Estimated by a model fitted to DFT

## hcp Lu (10-10) on top of scheelite-type HfGeO4 (001)
ML-r²SCAN+rVV10 results
remark: this method failed a lab check: work of separation
work of separation W_sep: 3.57 J m-2

## rhombohedral RbYS2 (10-14) on top of orthorhombic Ag5SbS4 (010)
ML-r²SCAN+rVV10 results
work of separation W_sep: 0.7 J m-2

## Pnma Sb2S3(101) on P-4m2 Si3Ge(110) [diamond structure (100)]
ML-r²SCAN+rVV10 results
work of separation W_sep: 0.84 J m-2

## Sr (111) in contact with molybdenum disilicide-structured WSi2 (101)
ML-r²SCAN+rVV10 results
remark: this method has passed no lab check, and failed one on pairs that react
work of separation W_sep: 2.23 J m-2

## rhombohedral Ni3Se2 (11-20) on top of cubic InP (110)
ML-r²SCAN+rVV10 results
remark: this method failed a lab check: work of separation
work of separation W_sep: 2.26 J m-2

## antifluorite Rh2P (100) on top of cubic LaRu2 (100)
ML-r²SCAN+rVV10 results
work of separation W_sep: 3.96 J m-2

## tetragonal Ta2B (101) on top of perovskite CaSnO3 (100)
ML-r²SCAN+rVV10 results
remark: this method failed a lab check: work of separation
work of separation W_sep: 3.91 J m-2

## tetragonal TiSb2 (110) on top of orthorhombic ZrSi (001)
ML-r²SCAN+rVV10 results
work of separation W_sep: 2.11 J m-2

## tetragonal TaAs (103) on top of tetragonal CuInS2 (110)
ML-r²SCAN+rVV10 results
remark: this method failed a lab check: work of separation
work of separation W_sep: 0.72 J m-2

## hexagonal InN (11-20) on top of tetragonal AlGaAs2 (100) [zincblende (110)]
ML-r²SCAN+rVV10 results
work of separation W_sep: 1.6 J m-2

## orthorhombic Au2O3 (110) on top of cubic SrF2 (110)
ML-r²SCAN+rVV10 results
work of separation W_sep: 0.98 J m-2

## rhombohedral MoS2 (0001) on top of hexagonal AgCoO2 (0001)
ML-r²SCAN+rVV10 results
work of separation W_sep: 1.07 J m-2

## cubic Nb3Sn (111) on top of rhombohedral Cs2O (0001)
ML-r²SCAN+rVV10 results
remark: this method failed a lab check: work of separation
work of separation W_sep: 0.48 J m-2

## I4/mmm MoSi2(001) on I-42m Ag2BaGeS4(001)
ML-r²SCAN+rVV10 results
remark: this method failed a lab check: work of separation
work of separation W_sep: 0.98 J m-2

## rock-salt NdTe (100) on top of cubic Ge (100)
ML-r²SCAN+rVV10 results
remark: this method failed a lab check: work of separation
work of separation W_sep: 1.15 J m-2

## tetragonal Rb2CaH4 (001) on top of cubic TiPtSn (100)
ML-r²SCAN+rVV10 results
work of separation W_sep: 0.83 J m-2